Neural-network predictions for known or invented materials (not calculations)

LaSn4Ge12 (space group I41/amd); ML-r2SCAN; electron-phonon resistivity at 300 K 77 μΩ-cm
Gd3Hf2Ge4Ru6 (space group R3m); ML-PBEsol; electron-phonon resistivity at 300 K 77 μΩ-cm
Al₄V₂Ca (space group I4/mmm); ML-r2SCAN; electron-phonon resistivity at 300 K 45.3 μΩ-cm
Ni₃GeBe₄ (space group Im3̄m); ML-r2SCAN; electron-phonon resistivity at 300 K 11.7 μΩ-cm
Pt₅RhY₆ (space group Immm); ML-r2SCAN; electron-phonon resistivity at 300 K 13.4 μΩ-cm
Sn₃Sb (space group P6̄m2); ML-r2SCAN; electron-phonon resistivity at 300 K 13.8 μΩ-cm
ZnRuFeTa (space group F4̄3m); ML-r2SCAN; electron-phonon resistivity at 300 K 43.8 μΩ-cm
BaRu2AsP (space group I4mm); ML-r2SCAN; electron-phonon resistivity at 300 K 26.4 μΩ-cm
ZnFeTa (space group P3̄); ML-r2SCAN; electron-phonon resistivity at 300 K 78 μΩ-cm
MgZr (space group Pm3̄m); ML-r2SCAN; electron-phonon resistivity at 300 K 30.4 μΩ-cm
ScCu4Zn8 (space group I4/mmm); ML-PBEsol with spin–orbit coupling; electron-phonon resistivity at 300 K 17.4 μΩ-cm
Ti₂DyN₃ (space group I4/mmm); ML-PBEsol; electron-phonon resistivity at 300 K 31.9 μΩ-cm
Sc₃Ba₂C₄N₃ (space group P6₃/mmc); ML-PBEsol with spin–orbit coupling; electron-phonon resistivity at 300 K 47 μΩ-cm
Au₂Ag₆CaK₆ (space group P3̄m1); ML-PBEsol with spin–orbit coupling; electron-phonon resistivity at 300 K 27.2 μΩ-cm
CoV₂B₂ (space group Immm); ML-PBEsol with spin–orbit coupling; electron-phonon resistivity at 300 K 25.6 μΩ-cm
Zn₃Sc₈N (space group R3̄m); ML-r2SCAN; electron-phonon resistivity at 300 K 96 μΩ-cm
manganese disilicide (MnSi₂) (space group Cmcm); ML-r2SCAN; electron-phonon resistivity at 300 K 43.9 μΩ-cm
ditantalum silicide (Ta₂Si) (space group I4/mcm); ML-PBEsol with spin–orbit coupling; electron-phonon resistivity at 300 K 43.2 μΩ-cm
CrW (space group Pm3̄m); ML-r2SCAN; electron-phonon resistivity at 300 K 9.7 μΩ-cm
AgRb₂Cl₂F₂ (space group I4/mmm); ML-PBEsol; electron-phonon resistivity at 300 K 38.6 μΩ-cm
AlIrY (space group Pnma); ML-r2SCAN; electron-phonon resistivity at 300 K 43.2 μΩ-cm
GaCuNiLa (space group R3m); ML-PBEsol; electron-phonon resistivity at 300 K 30.4 μΩ-cm
NbUC₂ (space group R3̄m); ML-r2SCAN; electron-phonon resistivity at 300 K 35.8 μΩ-cm
VFeN2 (space group P-6m2); ML-r2SCAN; electron-phonon resistivity at 300 K 39.8 μΩ-cm
Ba2PtAgN2 (space group Pmmm); ML-PBEsol with spin–orbit coupling; electron-phonon resistivity at 300 K 11.0 μΩ-cm
NiCoFe₂ (space group P6̄m2); ML-r2SCAN; electron-phonon resistivity at 300 K 4.50 μΩ-cm
Ti₄GeNi₇ (space group I2₁2₁2₁); ML-r2SCAN; electron-phonon resistivity at 300 K 81 μΩ-cm
Zn₄Er₃Si₄ (space group Immm); ML-r2SCAN; electron-phonon resistivity at 300 K 28.8 μΩ-cm
AlHf (space group Pm3̄m); ML-r2SCAN; electron-phonon resistivity at 300 K 20.8 μΩ-cm
GaSr6N4 (space group Cmcm); ML-r2SCAN; electron-phonon resistivity at 300 K 94 μΩ-cm
HgCuHf₂Te₃ (space group P4₂/mmc); ML-r2SCAN; electron-phonon resistivity at 300 K 68 μΩ-cm
AlFe₇ (space group C2/m); ML-r2SCAN; electron-phonon resistivity at 300 K 18.6 μΩ-cm